Machine-learning estimates (not first-principles results)

At the ML-DFT (r2SCAN) level, Sc2Mn3Si4 [Pnma, orthorhombic] shows a bulk modulus K of 114 GPa. According to ML-r2SCAN+U, TiNpO3N [C2/m, monoclinic] has a clamped-ion dielectric permittivity ε(∞) of 7.02. At the ML-r2SCAN with HSE06 band edges level, β-Ga2O3(010) covered by WRh3 (remark: this method failed a lab check) shows an n-type SBH of 0.82 eV. According to ML-hybrid DFT (HSE06), the C(Se) defect in Mg2P2Se6 [R-3, rhombohedral] (remark: further charges may be stable) has a (-/0) charge transition level above the VBM of 1.27 eV.